K8Li16Sb2Te3N4 (P1) was studied in ML-r2SCAN + spin-orbit coupling, where its r2SCAN gap with the coupling equals 1.74 eV.

Within ML-r2SCAN + spin-orbit coupling, Nb3Tl4Se10Br16 (P21/c) is found to have a r2SCAN gap with the coupling of 1.10 eV.

Within ML-r2SCAN + spin-orbit coupling, NaKSe<sub>2</sub>O<sub>7</sub> (P2<sub>1</sub>, #4) is found to have a r2SCAN gap with the coupling of 4.11 eV.

Within ML-r2SCAN + spin-orbit coupling, Zn<sub>2</sub>PbGe<sub>3</sub>O<sub>9</sub> (P-1, #2) is found to have a r2SCAN gap with the coupling of 3.43 eV.

Au<sub>2</sub>MgTe<sub>2</sub>S<sub>6</sub> (P-1, #2) was studied in ML-r2SCAN + spin-orbit coupling, where its r2SCAN gap with the coupling equals 1.29 eV.

Bi<sub>4</sub>Au<sub>3</sub>Sc<sub>3</sub> (I-43d, #220) was studied in ML-r2SCAN + spin-orbit coupling, where its r2SCAN gap with the coupling equals 0.37 eV.

Within ML-r2SCAN + spin-orbit coupling, Na<sub>2</sub>KSbCl<sub>6</sub> (R3, #146) is found to have a r2SCAN gap with the coupling of 3.73 eV.

Within ML-r2SCAN + spin-orbit coupling, RhAlBa<sub>3</sub>O<sub>6</sub> (R-3c, #167) is found to have a r2SCAN gap with the coupling of 2.66 eV.

NaCs<sub>3</sub>Rb<sub>2</sub>Cl<sub>6</sub> (C2/m, #12) was studied in ML-r2SCAN + spin-orbit coupling, where its r2SCAN gap with the coupling equals 5.49 eV.

Bi<sub>2</sub>P<sub>2</sub>Se<sub>6</sub> (R3, #146) was studied in ML-r2SCAN + spin-orbit coupling, where its r2SCAN gap with the coupling equals 0.65 eV.

Within ML-r2SCAN + spin-orbit coupling, Li2ThSe3 (C2/m) is found to have a r2SCAN gap with the coupling of 2.39 eV.

K5Cl2F3 (C2/m) was studied in ML-r2SCAN + spin-orbit coupling, where its r2SCAN gap with the coupling equals 5.96 eV.